Predictions of a model fitted to DFT for real and hypothetical materials (not first-principles results)

melt-quenched amorphous S-As-Ga (6 at.% As and 5 at.% Ga, balance S) by ML-HSE06 (remark: a learned potential made the glass) => estimated gap without tail states 2.83 eV
melt-quenched amorphous Mg-Al-Si-O (cation ratio Mg:Al:Si = 65:22:13) by ML-r2SCAN (remark: a learned potential made the glass) => estimated gap with tail states 3.73 eV